ML-r²SCAN predicts that Pb$_{2}$Sr$_{7}$Na$_{2}$Ra$_{4}$O$_{16}$ (P312) has a F$_{vib}$ including zero-point energy at 50 K of 41.1 meV atom⁻¹.
ML-r²SCAN+rVV10 predicts that Zn$_{3}$MgSe$_{4}$ (P$\bar{4}$3m) has a F$_{vib}$ including zero-point energy at 50 K of 29.9 meV atom⁻¹.
ML-r²SCAN predicts that Mo$_{3}$ScB$_{4}$ (P6$_{3}$/m) has a F$_{vib}$ including zero-point energy at 50 K of 73.9 meV atom⁻¹.
ML-r²SCAN+rVV10 predicts that Cd$_{3}$Te$_{2}$Se (P3m1) has a F$_{vib}$ including zero-point energy at 50 K of 17.6 meV atom⁻¹.
ML-r²SCAN+rVV10 gives Cs6Rb4S5 (Pnma) a F$_{vib}$ including zero-point energy at 50 K of 14.8 meV atom⁻¹.
ML-r²SCAN+rVV10 gives C14H12S6 (C2/c) a F$_{vib}$ including zero-point energy at 50 K of 188.9 meV atom⁻¹.
ML-r²SCAN+rVV10 gives Ba2In2GaSbSe6S2 (P1) a F$_{vib}$ including zero-point energy at 50 K of 24.2 meV atom⁻¹.
ML-r²SCAN+U gives CrNi(PO4)2F2 (P-1) a F$_{vib}$ including zero-point energy at 50 K of 87.2 meV atom⁻¹.
ML-r²SCAN gives BaPt(SeO3)2 (C2/c) a F$_{vib}$ including zero-point energy at 50 K of 61.1 meV atom⁻¹.
ML-r²SCAN gives Cs$_{6}$MnTeRhO$_{10}$ (P2$_{1}$/m) a F$_{vib}$ including zero-point energy at 50 K of 47.6 meV atom⁻¹.
ML-r²SCAN predicts that Zr$_{2}$GeO$_{6}$ (P$\bar{1}$) has a F$_{vib}$ including zero-point energy at 50 K of 73.0 meV atom⁻¹.
ML-r²SCAN+rVV10 gives C$_{6}$H$_{8}$CdCl$_{2}$P$_{2}$ (P2$_{1}$/m) a F$_{vib}$ including zero-point energy at 50 K of 183.6 meV atom⁻¹.
ML-r²SCAN gives RuRbO$_{4}$ (I4$_{1}$/a) a F$_{vib}$ including zero-point energy at 50 K of 57.8 meV atom⁻¹.
ML-r²SCAN predicts that ZrAl2Ga2IrRu2 (P-1) has a F$_{vib}$ including zero-point energy at 50 K of 36.7 meV atom⁻¹.
ML-r²SCAN gives La$_{2}$SiO$_{4}$S (Pbcm) a F$_{vib}$ including zero-point energy at 50 K of 66.6 meV atom⁻¹.
ML-r²SCAN+rVV10 predicts that Ag$_{2}$Y$_{2}$Se$_{3}$S (Cm) has a F$_{vib}$ including zero-point energy at 50 K of 23.5 meV atom⁻¹.
ML-r²SCAN predicts that Fe$_{6}$Si$_{2}$B (P$\bar{3}$m1) has a F$_{vib}$ including zero-point energy at 50 K of 51.4 meV atom⁻¹.
ML-r²SCAN+rVV10 gives IrAg$_{2}$Te$_{4}$ (I$\bar{4}$2m) a F$_{vib}$ including zero-point energy at 50 K of 18.4 meV atom⁻¹.
ML-r²SCAN gives half-Heusler SnCoZr a F$_{vib}$ including zero-point energy at 50 K of 29.3 meV atom⁻¹.
ML-r²SCAN+U predicts that Cu2Mn3O8 (C2/m) has a F$_{vib}$ including zero-point energy at 50 K of 74.9 meV atom⁻¹.
ML-r²SCAN predicts that TiIr3N4 (P63/mmc) has a F$_{vib}$ including zero-point energy at 50 K of 65.9 meV atom⁻¹.
ML-r²SCAN+rVV10 predicts that Bi$_{6}$BeC$_{3}$F$_{8}$ (I2$_{1}$3) has a F$_{vib}$ including zero-point energy at 50 K of 50.3 meV atom⁻¹.
ML-r²SCAN gives Sr$_{3}$Sb$_{4}$PdO$_{10}$ (Pm) a F$_{vib}$ including zero-point energy at 50 K of 51.9 meV atom⁻¹.
ML-r²SCAN+U predicts that RuMnNaO$_{4}$ (Pnma) has a F$_{vib}$ including zero-point energy at 50 K of 63.3 meV atom⁻¹.
ML-r²SCAN+rVV10 gives MnNa$_{2}$Ge$_{2}$Se$_{6}$ (I4/mcm) a F$_{vib}$ including zero-point energy at 50 K of 25.8 meV atom⁻¹.
ML-r²SCAN gives Ca$_{16}$La$_{3}$Ge$_{3}$Rh$_{4}$Au$_{5}$ (P6$_{3}$mc) a F$_{vib}$ including zero-point energy at 50 K of 21.0 meV atom⁻¹.
ML-r²SCAN+rVV10 gives AgScTe$_{2}$ (P$\bar{4}$2$_{1}$m) a F$_{vib}$ including zero-point energy at 50 K of 19.6 meV atom⁻¹.
ML-r²SCAN+rVV10 predicts that ZrBa$_{2}$GeSe$_{8}$ (Ama2) has a F$_{vib}$ including zero-point energy at 50 K of 23.4 meV atom⁻¹.
ML-r²SCAN+rVV10 gives RbKFr$_{6}$Te$_{4}$ (R3m) a F$_{vib}$ including zero-point energy at 50 K of 9.0 meV atom⁻¹.
ML-r²SCAN+rVV10 predicts that Cr$_{2}$NiTe$_{2}$Ir$_{3}$N$_{6}$ (I$\bar{4}$2m) has a F$_{vib}$ including zero-point energy at 50 K of 64.6 meV atom⁻¹.
ML-r²SCAN predicts that SrPaAc$_{2}$O$_{8}$ (P$\bar{1}$) has a F$_{vib}$ including zero-point energy at 50 K of 50.2 meV atom⁻¹.
ML-r²SCAN predicts that HgZn$_{2}$AuS$_{4}$ (I$\bar{4}$2m) has a F$_{vib}$ including zero-point energy at 50 K of 30.8 meV atom⁻¹.